Surrogate-model predictions

1. o-HfO2 [Pca21], substitutional S on the O site and an interstitial Fe atom side by side: surrogate HSE06 (remark: shallow levels aren't counted) CBM-referenced depth of ε(-2/-3) 0.1 eV
2. wurtzite GaN [P63mc], complex of N at an interstitial site and the Cl-on-N substitution at nearest-neighbour separation: ML-HSE06 binding energy of the pair in charge state +3 -2.45 eV
3. monoclinic ZrO2 [P21/c], As on O's site next to Mg on Zr's site: surrogate HSE06 (remark: shallow levels aren't counted) E_C − ε(-1/-3) 2.08 eV
4. 4H-SiC, one Ti atom in place of a host C atom adjacent to a single O atom replacing C: estimated HSE06 (remark: shallow levels aren't counted) transition level for 0/-1 relative to the VBM 3.03 eV